Estimated by a model fitted to DFT

formula, theory, remark, work of separation [J/m²]
ytterbium (111) [Fm-3m] on top of Nb2Se (100) [C2/m], ML-estimated r²SCAN+rVV10, -, 1.68
zinc chloride (010) [Pna21] on top of ruthenium diantimonide (010) [Pnnm], ML-estimated r²SCAN+rVV10, -, 0.7
beryllium oxide (10-10) [P63mc] on top of barium peroxide (110) [I4/mmm], ML-estimated r²SCAN+rVV10, -, 0.84
Ir2Si (100) [Pnma] on top of copper tantalum sulfide (100) [P-43m], ML-estimated r²SCAN+rVV10, this method failed a lab check: work of separation, 2.08
nickel disilicide (110) [Fm-3m] on top of NdPt2 (110) [Fd-3m], ML-estimated r²SCAN+rVV10, -, 3.13
silver (110) [Fm-3m] on top of ditungsten carbide (010) [Pbcn], ML-estimated r²SCAN+rVV10, -, 2.66
Im-3m Ta(100) on P21/c ZrO2(11-1), ML-estimated r²SCAN+rVV10, this method failed a lab check: work of separation, 2.46
radium (110) [Im-3m] on top of Y3Ge5 (010) [Fdd2], ML-estimated r²SCAN+rVV10, -, 1.2
P6/mmm VB2(10-12) on P63/mmc Zr3Al3C5(0001), ML-estimated r²SCAN+rVV10, -, 3.19
lanthanum tristannide (100) [Pm-3m] on top of silver zinc tin sulfide (001) [I-42m], ML-estimated r²SCAN+rVV10, this method failed a lab check: work of separation, 1.31
molybdenum monocarbide (10-10) [P-6m2] on top of Ta2AlC (0001) [P63/mmc], ML-estimated r²SCAN+rVV10, -, 6.15
Co2MnGe (110) [Fm-3m] on top of Co2FeAl (110) [Fm-3m], ML-estimated r²SCAN+rVV10, -, 5.5
ruthenium (0001) [P63/mmc] on top of tin selenide (100) [Pnma], ML-estimated r²SCAN+rVV10, this method failed a lab check: work of separation, 1.79
ZrNi3 (10-10) [P63/mmc] on top of Ni2In3 (0001) [P-3m1], ML-estimated r²SCAN+rVV10, -, 2.84
P63/mmc Ta2AlC(0001) on Fm-3m VH2(110), ML-estimated r²SCAN+rVV10, -, 4.09
diiridium phosphide (100) [Fm-3m] on top of zinc indium telluride (100) [I-4], ML-estimated r²SCAN+rVV10, this method failed a lab check: work of separation, 1.93
Pm-3m YbIn(111) on Fm-3m NbN(100), ML-estimated r²SCAN+rVV10, -, 1.62
Pm-3m ErMg(100) on Fd-3m Ge(110), ML-estimated r²SCAN+rVV10, this method failed a lab check: work of separation, 2.85
Ga(010) on GaN(10−10) (wurtzite structure), ML-estimated r²SCAN+rVV10, this method failed its lab check, 1.97
Al-ended γ-LiAlO2-structured lithium aluminate (101) with a lead (001) overlayer, ML-estimated r²SCAN+rVV10, this method failed a lab check: a work of adhesion's change between two substrates, 0.56
silicon (111) [Fd-3m] on top of RbHoS2 (11-20) [R-3m], ML-estimated r²SCAN+rVV10, -, 1.21
niobium arsenide (001) [I41md] on top of bismuth oxyfluoride (001) [P4/nmm], ML-estimated r²SCAN+rVV10, this method failed a lab check: work of separation, 1.61
potassium tetrachloropalladate(II) (100) [P4/mmm] on top of silver aluminum selenide (101) [I-42d], ML-estimated r²SCAN+rVV10, -, 0.23
sodium fluoride (100) [Fm-3m] on top of NdPdBi (100) [F-43m], ML-estimated r²SCAN+rVV10, -, 0.46